P-3m1 MgI2(0001) on Pbam Ca2SnO4(010)
functional: ML-r²SCAN+rVV10 with HSE06 band edges
barrier height for holes going from MgI2 to Ca2SnO4: -0.30 eV

R-3c IrF3(0001)/F-43m CdTe(111)B stack
functional: ML-r²SCAN+rVV10 with HSE06 band edges
barrier height for holes going from IrF3 to CdTe: -0.35 eV

NaPrH4 (P1), temperature: 300
functional: ML-DFT (r2SCAN)
isotropic average of the lattice thermal conductivity tensor at room temperature without isotopic disorder (phonon Boltzmann equation, r2SCAN meta-GGA): 4.6 W/(m·K)

P4/mmm TiAl(101)/P4_2/nmc HfO2(101) interface
functional: ML-r²SCAN+rVV10 with HSE06 band edges
remark: this method failed a lab check
n-type SBH: 1.73 eV

P-6m2 WN(10-10)/Pnnm OsSb2(101) interface
functional: ML-r²SCAN+rVV10 with HSE06 band edges
remark: this method failed a lab check
n-type SBH: 0.40 eV

amorphous Al0.8Hf0.2O0.97N0.42 in contact with Ge
functional: ML-r²SCAN with hybrid band edges
remark: a learned potential made the glass; this method failed a lab check
conduction-edge offset (Al0.8Hf0.2O0.97N0.42 relative to Ge): 2.31 eV

CoAl(110) on CaSnO3(001) (orthorhombic perovskite structure)
functional: ML-r²SCAN+rVV10
remark: this method failed a lab check
separation work: 2.31 J/m²

MgCoSi (Pnma)
functional: ML-r²SCAN, quasi-harmonic to first order
r²SCAN orientation-averaged coefficient of linear thermal expansion at room temperature: 11.6 10⁻⁶/K

Cu16ZnGa6ZrB8S32 (P-4)
functional: ML-DFT (r2SCAN)
heat of formation: -0.58 eV atom⁻¹

NbZnAlSi (P1), Zn vacancy diffusion, path: the easiest
functional: ML-r²SCAN on a learned potential's paths
Em: 0.80 eV

NaMg2PaZnCuSe6 (P-1), for T = 300 K
functional: ML-DFT (r2SCAN)
isotopically pure lattice thermal conductivity: 1.25 W/(m·K)

Sn3BiRe5(001) surface (Cmcm)
functional: ML-DFT (r2SCAN)
γ_surf: 0.54 J/m²

CoAl(110) on Al2SiO5(101) (andalusite structure)
functional: ML-r²SCAN+rVV10 with HSE06 band edges
n-type SBH: 2.82 eV

Fm-3m Pb(100) grown on R-3 NiTiO3(0001)
functional: ML-r²SCAN+rVV10
remark: this method failed a lab check
ideal work of separation (W_sep): 0.84 J/m²

1L-GeSe on a Sb(0001) electrode
functional: ML-r²SCAN+rVV10
rigid work of separation: 0.36 J/m²

Ga5Ag6Ge5P12 (P2/m)
functional: ML-DFT (r2SCAN)
remark: without LO-TO splitting
highest Γ-point phonon frequency: 387 cm⁻¹

B in the Al matrix (T = 850 K)
functional: ML-DFT (r2SCAN)
grain boundary segregation free energy: -0.76 eV

amorphous Sc0.6Nd0.4O1.5 on 4H-SiC
functional: ML-r²SCAN with hybrid band edges
remark: a learned potential made the glass; this method failed a lab check; 4f levels left out
conduction-edge offset (Sc0.6Nd0.4O1.5 relative to 4H-SiC): 0.29 eV

Immm Na2PtO2(001) grown on Fm-3m ScAs(100)
functional: ML-r²SCAN+rVV10
remark: this method failed a lab check
ideal work of separation (W_sep): 0.68 J/m²

AlAs1−xPx (x = 0.5)/GaAs1−xPx (x = 0.5) grown on GaAs(001)
functional: ML-HSE06 + spin-orbit coupling
remark: this method failed a lab check
barrier height for electrons going from AlAs0.5P0.5 to GaAs0.5P0.5: 0.41 eV

Nb6C5 deposited on Si(111), with interfacial Ge
functional: ML-DFT (r2SCAN)
specific interface energy γi: 1.07 J/m²

GaAs/GaAs1−xSbx (x = 0.4375) grown on GaAs0.5625Sb0.4375(110)
functional: ML-HSE06 + spin-orbit coupling
remark: this method failed a lab check
barrier height for holes going from GaAs to GaAs0.5625Sb0.4375: -0.25 eV

Mn7Si2GeMo7O34 (P2_1/c)
functional: ML-r²SCAN+U
orientation-averaged linear expansion coefficient α(300 K): 7.5 10⁻⁶/K

C2/m Ni3Sn4(100) on R-3m BaSiF6(11-20)
functional: ML-r²SCAN+rVV10 with HSE06 band edges
remark: this method failed a lab check
n-type SBH: 3.64 eV